# ML estimates for materials that may not exist

According to ML-r2SCAN+rVV10, a film of Rh(001) on ZrSiO4(100) (zircon structure) (remark: this method failed a lab check) has an ideal work of separation of 1.27 J m⁻². At the ML-r²SCAN level, the neutral gallium vacancy in Zr2Ga (space group P63/mmc, #194) (Ga-rich) shows an energy of formation of 3.25 eV.